Machine-learning estimates, not calculations

With surrogate HSE06, we obtain for a nearest-neighbor pair of a Fe_i interstitial and a N_O substitution in HfSiO4 (I41/amd) (remark: shallow levels aren't counted) a ε(+3/+2) referenced to the valence band edge of 1.19 eV.
Calculations on the Sc_Ga-Sn_Ga complex in zinc-blende GaAs with ML-predicted HSE06 yield a binding energy (positive if they attract) (Sc_Ga(0) + Sn_Ga(+1) → Sc_Ga–Sn_Ga(+1)) of 0 eV.
Calculations on a complex of Ni on the Zr sublattice and the Sr_Zr substitutional defect at nearest-neighbour separation in monoclinic ZrO2 with ML-HSE06 yield a complex binding energy with E_F at mid-gap of -0.29 eV.
With estimated HSE06, we obtain for Ga on C's site next to P on Si's site in 4H-SiC an energy lowering upon pairing, Ga_C(+1) + P_Si(+1) → Ga_C–P_Si(+2) of 0.34 eV.
Calculations on the first-neighbour pair formed by a single Si vacancy and the In-on-Si substitution in sinoite (Si2N2O) with ML-estimated HSE06 (remark: shallow levels aren't counted) yield a ε(+1/0) − E_V of 0.89 eV.
Calculations on the nearest-neighbour configuration of Ta on the Al sublattice and Br substituting for N in wurtzite AlN (P63mc) with estimated HSE06 yield a complex binding energy with E_F at mid-gap of -1.57 eV.
Calculations on a complex of Be on the Sr site and a missing Ti atom in tetragonal SrTiO3 (I4/mcm) with surrogate HSE06 yield a binding energy of the pair in charge state +1 of 0.47 eV.
Calculations on a vanadium interstitial defect paired with a C atom occupying an Al lattice site in alpha-aluminum oxide with estimated HSE yield a binding energy (positive if they attract) (C_Al(+1) + vanadium_i(+2) → C_Al–vanadium_i(+3)) of 0.84 eV.
Calculations on the 1NN complex of Be at a site normally held by Si with Si occupying one N site in beta-Si3N4 with estimated HSE06 (remark: shallow levels aren't counted) yield a E(-1/-3) − E_VBM of 4.55 eV.
With surrogate HSE06, we obtain for Si on the B sublattice and the Fe_B substitutional defect side by side in zinc-blende BAs a binding energy of the neutral pair of 2.31 eV.
Calculations on substitutional I on the Rh sublattice diffusing with a Rh vacancy in Rh (fcc) with ML-estimated r2SCAN yield a diffusion barrier of 1.8 eV.
With ML-HSE06, we obtain for beryllium on the carbon site next to a nitrogen atom at an interstitial site in C (Fd-3m) a binding energy (positive if they attract) (Be_C(-1) + N_i(0) → Be_C–N_i(-1)) of 3.62 eV.
Calculations on a pair made of a vanadium dopant on a Si site and a K dopant on a Ge site in zinc blende SiGe (ordered alloy phase) with ML-predicted DFT-HSE06 yield a complex binding energy (positive means attraction) for (K$_{Ge}$-vanadium$_{Si}$)$^{0}$ formed from K$_{Ge}^{0}$ + vanadium$_{Si}^{0}$ of 1.09 eV.
With ML-estimated HSE06, we obtain for the Sn-on-In substitution next to substitutional Li on the Ga site in In0.5Ga0.5As, with In and Ga in alternate (001) planes (the real alloy is mostly random) (remark: shallow levels aren't counted) a 0/-1 charge-state transition energy above the VBM of 0.01 eV.
With surrogate HSE06, we obtain for Fe atom at an interstitial site in charge state +3 in SiO2 (P3221) (α-quartz) a migration barrier of 0.2 eV.
Calculations on a nearest-neighbor pair of interstitial oxygen and carbon at an oxygen site in hexagonal La2O3 with ML-predicted HSE06 (remark: shallow levels aren't counted) yield a +6/+4 charge-state transition energy above the VBM of 0.86 eV.
Calculations on F on O's site next to interstitial Be in monoclinic HfO2 (P21/c) with ML-predicted HSE06 yield a pair binding energy at total charge +3 of -0.45 eV.
With ML-HSE06, we obtain for P at a site normally held by Se and the Mg-on-W substitution side by side in 2H-WSe2 (P63/mmc) (remark: shallow levels aren't counted) a transition level above valence band (-2/-3) of 1.33 eV.
Calculations on the Co_i defect directly beside the Na interstitial in 3C-GaP with ML-predicted HSE06 (remark: shallow levels aren't counted) yield a ε(+2/+1) referenced to the valence band edge of 1.48 eV.
Calculations on the complex formed by nickel at an interstitial site and vanadium at an interstitial site in diamond cubic Si with ML-predicted HSE06 (remark: shallow levels aren't counted) yield a (+/0) charge transition level above the VBM of 0.89 eV.
Calculations on a complex of fluorine substituting for oxygen and an extra, interstitial lithium atom in rutile GeO2 (P42/mnm) with ML-predicted HSE06 (remark: shallow levels aren't counted) yield a +2/0 level, VBM-referenced of 3.65 eV.
Calculations on the Na_Mo-Ta_Mo complex in bulk 2H-MoS2 with ML-HSE06 (remark: shallow levels aren't counted) yield a (-2/-3) level measured from the valence band maximum of 1.13 eV.
With surrogate HSE06, we obtain for a nearest-neighbor pair of a Li interstitial and an extra, interstitial Li atom in hexagonal GaN a pair binding energy (Li_i(+1) + Li_i(+1) → Li_i–Li_i(+2)) of -0.29 eV.
Calculations on substitutional Mg on the Ga sublattice beside substitutional Ag on the Ga sublattice in beta-Ga2O3 with estimated HSE06 (remark: shallow levels aren't counted) yield a 0/-1 level relative to the VBM of 1.12 eV.
With ML-predicted HSE06, we obtain for a single Ni atom replacing Zn and the N-on-O substitution side by side in wurtzite ZnO (P63mc) a complex binding energy, N_O(0) + Ni_Zn(0) → N_O–Ni_Zn(0) of 0.37 eV.
Calculations on Mo atom at an interstitial site in charge state +6 in SnO2 (P42/mnm) (rutile) with surrogate HSE06 yield a rate-limiting migration barrier of 1.25 eV.
With ML-estimated HSE06, we obtain for an extra, interstitial cobalt atom beside zirconium at a calcium site in CaF2 (Fm-3m) a defect-pair binding energy for Zr_Ca(+1) + Co_i(+1) → Zr_Ca–Co_i(+2) of 0.21 eV.
Calculations on Ar_i in the -2 charge state in bixbyite Y2O3 with surrogate HSE06 yield a hopping barrier for long-range diffusion of 1.61 eV.
Calculations on the Ga_O-Zn_In pair in bixbyite In2O3 (Ia-3) with estimated HSE06 yield a binding energy (positive if they attract) (Ga_O(+3) + Zn_In(-1) → Ga_O–Zn_In(+2)) of 2.49 eV.
With ML-predicted HSE06, we obtain for Cl interstitial [-1] in Ge (diamond-cubic) an energy barrier for diffusion (excluding formation) of 1.28 eV.
With ML-HSE06, we obtain for the 1NN complex of a vacant O site with substitutional W on the Zr site in Hf0.5Zr0.5O2 in hafnia's polar orthorhombic form, with Hf and Zr in alternate (001) planes (remark: shallow levels aren't counted) a transition level above valence band (0/-1) of 4.49 eV.
With estimated HSE06, we obtain for a nearest-neighbor pair of a Cr atom at an interstitial site and W on the In site in InGaZnO4 (P2/m) (an ordered alloy) (remark: shallow levels aren't counted) a location of ε(+5/+3) above the valence band edge of 1.31 eV.